However they are worded, all statements below give machine-learned estimates of the named method's results, not calculations or measurements. Some random noise has been added.

This section concerns Ni(111) bonded to Ti-ended 312 MAX-type Ti3AlC2(0001) with B at an areal density of 3.1 nm^-2 in between (remark: not checked against measurements), whose interfacial work of separation in ML-r2SCAN is 5.09 J/m2.
Evaluating the relaxed work of separation for Rh(111) in contact with Hf-ended orthorhombic perovskite-type SrHfO3(101) across an interface containing P at an areal density of 3.8 nm^-2 (remark: this method failed a lab check: a work of adhesion's change between two substrates) with ML-r2SCAN+rVV10 gives 1.2 J/m².
Next is a film of Sn(100) on Nb2O5(111) (B-type pentoxide structure) with H at 1/3 monolayer coverage at the interface (remark: not checked against measurements), where ML-r2SCAN puts the relaxed work of separation (cost per unit area of detaching the film, with the impurity on the more favourable face) at 0.14 J/m².
If ML-r2SCAN+rVV10 is used for the Tl(0001)/MoSi2(101) (molybdenum disilicide structure) boundary decorated with H at 8.5 atoms per nm² (remark: this method has passed no lab check, and failed one on pairs that react), the resulting relaxed film-substrate work of separation is 1.0 J/m².
With exchange and correlation described by ML-r2SCAN, the impurity-modified work of separation for Ag(111) deposited over 0.14 ML of H on C40-type VSi2(11-21) (remark: not checked against measurements) is 1.7 J/m².
This section concerns Cr(110) bonded to rock salt-type MgO(001) with 8.8 O atoms per square nanometre in between (remark: this method failed a lab check: a work of adhesion's change between two substrates), whose work of separation after relaxation in ML-r2SCAN+rVV10 is 0.8 J/m².
The entry for the Rh(111)/lithium niobate-type LiNbO3(11-20) interface after the addition of 11.4 H atoms per square nanometre (remark: not checked against measurements) records the ML-r2SCAN relaxed interfacial work of separation as about 0.15 J/m².
The ML-r2SCAN result for the interfacial work of separation of Rh(001)/monazite-type LaPO4(010) with H at 1/3 monolayer coverage between film and substrate (remark: not checked against measurements) is 0.6 J/m².
System: the TiN(001)/zinc blende-type SiC(110) junction incorporating 2.8e14 Cl atoms per square centimetre (remark: this method failed its lab check); functional: ML-r2SCAN+rVV10; relaxed work of separation: about 0.8 J/m².
We consider Ga(010) on WSi2(101) (molybdenum disilicide structure) with 1.38 ML of Cl between them (remark: this method has passed no lab check, and failed one on pairs that react), for which the ML-r2SCAN+rVV10 relaxed work of adhesion is 1.7 J/m2.
In the case of the Sn(100)/W5Si3-type Mo5Si3(101) boundary decorated with an amount of H equivalent to 0.58 ML (remark: not checked against measurements), the relaxed work of adhesion from ML-r2SCAN is 1.00 J/m².
[ML-r2SCAN+rVV10] The work of separation (relaxed separated slabs minus the joined interface, per unit area, with the impurity on its preferred side) for Ni(111) bonded to delafossite-type PtCoO2(01-12) with H at an areal density of 13.0 nm^-2 in between (remark: this method has passed no lab check, and failed one on pairs that react) is 1.3 J/m².
For Ru(0001) on rock salt-type MgO(001) with H impurities at 1.4e15 cm⁻² where the two meet (remark: not checked against measurements), the relaxed separation work (lower of the values for leaving the impurity on the film or on the substrate) expected from ML-r2SCAN is 0.2 J/m².
The ML-r2SCAN+rVV10 work of separation for CuAu(101) in contact with MoB(112) (α-MoB structure) across an interface containing Cl impurities at 5.2e14 cm⁻² (remark: this method has passed no lab check, and failed one on pairs that react) is about 0.4 J/m2.
